Estimated by a model fitted to DFT

formula	method	remark	work of separation [J/m²]
Er(0001) on a LuRh2(100) substrate	estimated r2SCAN+rVV10	-	3.8
PtCoO2(11-20) on a Pt(110) substrate	estimated r2SCAN+rVV10	-	2.74
olivine-type BeAl2O4(100) with a Mo(110) overlayer	estimated r2SCAN+rVV10	this method failed a lab check: a work of adhesion's change between two substrates	1.91
MgAl2O4(110) on a Ge3N4(10-10) substrate	estimated r2SCAN+rVV10	-	2.23
Pmmn TaNi3(100) on P63/mcm Nb5N6(10-12)	estimated r2SCAN+rVV10	-	3.12
Pt2B(10-10) on an Al4C3(0001) substrate	estimated r2SCAN+rVV10	this method failed a lab check: work of separation	2.43
Pnma Cr3C(011) on Fm-3m Ir(110)	estimated r2SCAN+rVV10	-	5.99
R3m NiS(10-11) on Fm-3m Ni(100)	estimated r2SCAN+rVV10	-	3.05
P21/c MoO2(100) on Cmcm Hf3AlN(001)	estimated r2SCAN+rVV10	-	2.79
TaB2(0001) on a hexagonal YSi2(10-11) substrate	estimated r2SCAN+rVV10	-	3.94
Fd-3m Ti2C(110) on Cmcm NbB(010)	estimated r2SCAN+rVV10	-	4.6
AlF3(10-14) on a RuSi(100) substrate	estimated r2SCAN+rVV10	-	0.52
Im-3m Ta(111) on P-3m1 Nd2O2S(0001)	estimated r2SCAN+rVV10	this method failed a lab check: work of separation	2.18
Sr4P2O(001) on a BeS(100) substrate	estimated r2SCAN+rVV10	-	2.1
BaO-terminated cubic perovskite-type BaZrO3(001) with a Ba(110) overlayer	estimated r2SCAN+rVV10	this method failed a lab check: a work of adhesion's change between two substrates	0.66
Nb3B2(111) on a V3B2(100) substrate	estimated r2SCAN+rVV10	-	5.74
RhSi(100) on a β-Co(100) substrate	estimated r2SCAN+rVV10	-	3.68
In(110) on a ScSi(111) substrate	estimated r2SCAN+rVV10	-	1.39
NiSb(0001) on a LiPd(10-10) substrate	estimated r2SCAN+rVV10	-	2.99
P-4m2 AlInAs2(100) [zincblende (110)] on I4mm Pb2ZrTiO6(110) [perovskite (100)]	estimated r2SCAN+rVV10	-	1.03
body-centered cubic W(111) on a PrMg(100) substrate	estimated r2SCAN+rVV10	-	3.41
P4/mmm CoPt(101) on P-3m1 Zr5Te6(10-11)	estimated r2SCAN+rVV10	-	1.63
Co2MnSi(110) on a LaTaO4(001) substrate	estimated r2SCAN+rVV10	this method failed a lab check: work of separation	0.95
Fe3Al2Si4(010) on an Au(111) substrate	estimated r2SCAN+rVV10	-	2.96
Pnma ZrPtGe(001) on Pnnm InS(010)	estimated r2SCAN+rVV10	this method failed a lab check: work of separation	1.87
ruthenium diboride-type RuB2(110) with a CuPd(110) overlayer	estimated r2SCAN+rVV10	this method has passed no lab check, and failed one on pairs that react	3.68
Pt(110) on a Cu2ZnSiS4(010) substrate	estimated r2SCAN+rVV10	this method failed a lab check: work of separation	1.72
P63/mmc Nd(0001) on R-3 BiI3(0001)	estimated r2SCAN+rVV10	this method failed a lab check: work of separation	1.33
MoP2(010) on a LaH2(111) substrate	estimated r2SCAN+rVV10	-	2
P63/mmc CaIn2P2(10-10) on F-43m CuBr(110)	estimated r2SCAN+rVV10	-	0.41
P63/mmc Cr2AlC(10-10) on Fm-3m ThP(100)	estimated r2SCAN+rVV10	-	1.64
LaCd(100) on a LaTe(100) substrate	estimated r2SCAN+rVV10	-	1.15